Estimated by a model fitted to DFT

{"compound": "tetragonal TaMoN(001) on top of tetragonal YB₄(001)", "method": "ML-r2SCAN+rVV10", "W_sep [J m-2]": 2.3}
{"compound": "δ-NbN(100) on top of orthorhombic BaCl₂(100)", "method": "ML-r2SCAN+rVV10", "remark": "this method failed a lab check: work of separation", "W_sep [J m-2]": 0.5}
{"compound": "hexagonal Re(0001) on top of cubic Cs₂PbCl₆(100)", "method": "ML-r2SCAN+rVV10", "remark": "this method failed a lab check: work of separation", "W_sep [J m-2]": 0.4}
{"compound": "cubic ZrIr₃(100) on top of monoclinic NdS₂(100)", "method": "ML-r2SCAN+rVV10", "remark": "this method failed a lab check: work of separation", "W_sep [J m-2]": 2.9}
{"compound": "hexagonal Mg(101̄1) on top of orthorhombic Ca₃VN₃(010)", "method": "ML-r2SCAN+rVV10", "remark": "this method failed a lab check: work of separation", "W_sep [J m-2]": 0.8}
{"compound": "Mo₂C(101)/AgMg(110) interface", "method": "ML-r2SCAN+rVV10", "remark": "this method has passed no lab check, and failed one on pairs that react", "W_sep [J m-2]": 2.6}
{"compound": "cubic SrMg(100) on top of PbFCl-type BaHCl(001)", "method": "ML-r2SCAN+rVV10", "remark": "this method failed a lab check: work of separation", "W_sep [J m-2]": 0.4}
{"compound": "bcc Nb(110) on top of CsCl-type YbIn(110)", "method": "ML-r2SCAN+rVV10", "W_sep [J m-2]": 2.8}
{"compound": "cubic RuAl(110) on top of trigonal Zr₅Te₆(101̄1)", "method": "ML-r2SCAN+rVV10", "W_sep [J m-2]": 1.9}
{"compound": "cubic Ir(100) on top of orthorhombic Cu₃Sn(021)", "method": "ML-r2SCAN+rVV10", "W_sep [J m-2]": 3.9}
{"compound": "tetragonal MnPd(110) on top of orthorhombic BaSiO₃(001)", "method": "ML-r2SCAN+rVV10", "remark": "this method failed a lab check: work of separation", "W_sep [J m-2]": 0.9}
{"compound": "tetragonal Co₂B(211) on top of hexagonal TaB₂(101̄1)", "method": "ML-r2SCAN+rVV10", "W_sep [J m-2]": 4}
{"compound": "cubic PbTe(100) on top of hexagonal BaAgP(101̄0)", "method": "ML-r2SCAN+rVV10", "W_sep [J m-2]": 0.8}
{"compound": "Pm-3m LaSn3(111) on P-3m1 Ba3MgNb2O9(0001)", "method": "ML-r2SCAN+rVV10", "remark": "this method failed a lab check: work of separation", "W_sep [J m-2]": 1.2}
{"compound": "CoSi₂(111)/Cr(110) interface", "method": "ML-r2SCAN+rVV10", "remark": "this method has passed no lab check, and failed one on pairs that react", "W_sep [J m-2]": 3.9}
{"compound": "tetragonal MoO₂(101) on top of monoclinic TiO(001)", "method": "ML-r2SCAN+rVV10", "W_sep [J m-2]": 2.8}
{"compound": "bcc Mo(110) on top of tetragonal BaCu₂O₂(001)", "method": "ML-r2SCAN+rVV10", "remark": "this method failed a lab check: work of separation", "W_sep [J m-2]": 1.9}
{"compound": "orthorhombic NiSi(011) on top of hexagonal Pm(0001)", "method": "ML-r2SCAN+rVV10", "W_sep [J m-2]": 3.5}
{"compound": "tetragonal Ta₅Ge₃(110) on top of orthorhombic TiGe₂(001)", "method": "ML-r2SCAN+rVV10", "W_sep [J m-2]": 3.8}
{"compound": "F-43m CuBr(110) on F-43m GaP(100)", "method": "ML-r2SCAN+rVV10", "W_sep [J m-2]": 0.6}
{"compound": "AlB2-type YSi₂(101̄0) on top of Pu2C3-type Y₂C₃(110)", "method": "ML-r2SCAN+rVV10", "W_sep [J m-2]": 2}
{"compound": "cubic LaPt₂(111) on top of L21 Co₂FeAl(110)", "method": "ML-r2SCAN+rVV10", "W_sep [J m-2]": 2.8}
{"compound": "tetragonal GeO₂(110) on top of loellingite FeAs₂(101)", "method": "ML-r2SCAN+rVV10", "W_sep [J m-2]": 1.4}
{"compound": "rhombohedral Bi(011̄2) on top of hexagonal ScB₂(101̄1)", "method": "ML-r2SCAN+rVV10", "W_sep [J m-2]": 1.6}
{"compound": "P63mc MoN(11-20) on Fm-3m Au(111)", "method": "ML-r2SCAN+rVV10", "W_sep [J m-2]": 2.4}
{"compound": "Fm-3m ThN(100) on P-1 CaGe2O5(10-1)", "method": "ML-r2SCAN+rVV10", "remark": "this method failed a lab check: work of separation", "W_sep [J m-2]": 3.2}
{"compound": "tetragonal ZrAl₃(101) on top of tetragonal SrS₂(112)", "method": "ML-r2SCAN+rVV10", "remark": "this method failed a lab check: work of separation", "W_sep [J m-2]": 1.8}
{"compound": "Fm-3m Co2FeAl(111) on Pm-3m PrB6(111)", "method": "ML-r2SCAN+rVV10", "W_sep [J m-2]": 3.1}
{"compound": "tetragonal TaTe₄(110) on top of monoclinic TiS₃(101̄)", "method": "ML-r2SCAN+rVV10", "remark": "this method failed a lab check: work of separation", "W_sep [J m-2]": 0.3}
{"compound": "fcc Ac(100) on top of cubic RbF(100)", "method": "ML-r2SCAN+rVV10", "remark": "this method failed a lab check: work of separation", "W_sep [J m-2]": 0.5}
{"compound": "orthorhombic RuB₂(001) on top of orthorhombic GeSe(100)", "method": "ML-r2SCAN+rVV10", "remark": "this method failed a lab check: work of separation", "W_sep [J m-2]": 2.2}
{"compound": "LiTaO₃(112̄0)/Fe(110) interface", "method": "ML-r2SCAN+rVV10", "remark": "this method failed a lab check: a work of adhesion's change between two substrates", "W_sep [J m-2]": 1.8}